A fitted model's guesses for real and hypothetical materials:

* intermetallic MgPd$_4$ZnAl$_2$ (space group R-3m, rhombohedral): ML-r2SCAN meta-GGA plasma frequency 7.42 eV
* a-GeSiTe (atomic ratio Ge:Si:Te = 15:68:17): ML-HSE06 hybrid DFT (remark: a learned potential made the glass) estimated gap without tail states 1.71 eV
* Fm-3m Ag(111) on P-3m1 CaZn2P2(0001): ML-r2SCAN+rVV10 with HSE06 band edges (remark: this method failed a lab check) electron barrier 0.91 eV
* CaSc$_9$Mn$_3$Al$_{12}$Sn$_6$ (space group P6$_3$/mmc, hexagonal): ML-r2SCAN meta-GGA resistivity at 300 K 84 μΩ cm
* intermetallic Gd$_3$Zn$_4$Ga$_{20}$Ni$_6$ (space group Pm, monoclinic): ML-r2SCAN meta-GGA shear modulus 55 GPa
* strontium scandium oxide Sr$_6$Sc$_7$O$_{16}$ (space group I-43d, cubic), (111) face: ML-r2SCAN meta-GGA surface energy 0.87 J/m²
* NiH29C29BrO5 (space group C2/c): ML-r2SCAN+rVV10 mean lattice thermal conductivity with one isotope of each element at 300 K by the Boltzmann equation in r2SCAN 1.42 W/(m K)
* amorphous CoLiTa alloy (atomic ratio Co:Li:Ta = 79:13:8): ML-r2SCAN meta-GGA (remark: a learned potential made the glass) formation energy 0.11 eV/atom
* Np$_2$Cu$_3$(SO$_3$)$_4$(010) (space group P-1, triclinic), from the bulk band edges: ML-r2SCAN meta-GGA ionization potential 5.59 eV
* Mo$_2$C/GaN(10-10): ML-r2SCAN meta-GGA interface energy 2.21 J/m²
* MgCu2O3 (space group P-43m), interstitial O, in the growth that favours it most: ML-r2SCAN with HSE06 band edges (remark: further charges may be stable) formation energy with Fermi level in mid gap 2.03 eV
* C$_{12}$H$_{14}$Cl$_2$N$_4$Pd$_2$ (space group P4mm, tetragonal): ML-r2SCAN and r2SCAN+rVV10 electronic permittivity 3.19
* Mo6Cd3C5 (space group P-6m2), (20-25) surface: ML-DFT (PBEsol) surface energy 1.98 J/m²
* scandium vanadium indium carbide Sc$_2$V$_4$In$_3$C$_3$ (space group C2/c, monoclinic): ML-r2SCAN meta-GGA energy of formation -0.58 eV per atom
* intermetallic Sc$_2$Ti$_3$Nb$_4$Au$_6$ (space group P2$_1$2$_1$2, orthorhombic): ML-r2SCAN, quasi-harmonic to first order mean linear thermal expansion at 300 K by r2SCAN 9.2 10⁻⁶/K
* ZnGa$_2$Se$_4$(001) [I-4]/CaNb$_2$O$_4$(100) [Pbcm] heterojunction: ML-r2SCAN+rVV10 with HSE06 band edges valence offset (film less substrate) -1.30 eV
* BaTb2Se4 (space group P2/m), (001) surface: an ML model of the study of adsorption in HSE06 (starting from r2SCAN+rVV10's structures) adsorption energy of S by HSE06 0.15 eV
* β-Al$_x$In$_{1-x}$GaO$_3$ (x = 0.75)/β-AlGaO$_3$ heterostructure on a (010) β-Al$_{0.75}$Ga$_{1.25}$O$_3$ substrate: an ML model of a dielectric-dependent hybrid+SOC (remark: this method failed a lab check) electron barrier from the first layer into the second 0.65 eV
* LaOS(110) [Cmce] with a Co$_2$MnSi(110) [Fm-3m] overlayer: ML-r2SCAN+rVV10 with HSE06 band edges (remark: this method failed a lab check) electron barrier 2.03 eV
* ErO(OH) (space group P21/m), (001) surface: ML-r2SCAN meta-GGA surface energy 0.49 J/m²
* Sr$_2$HOBr (space group P3m1, trigonal): ML-r2SCAN+rVV10 energy of formation -2.20 eV per atom
* potassium lithium barium bromide K$_2$LiBaBr$_5$ (space group Cmc2$_1$, orthorhombic): ML-HSE06 hybrid DFT estimated band gap 5.42 eV
* Sr$_3$Ge$_6$O$_{12}$N$_2$(11-21) (space group P-3, trigonal), from the bulk band edges: ML-HSE06 hybrid DFT ionization potential 7.84 eV
* bismuth magnesium tantalum oxide Bi$_3$Mg$_2$Ta$_3$O$_{14}$ (space group R-3m, rhombohedral): ML-HSE06 hybrid DFT electronic permittivity 5.26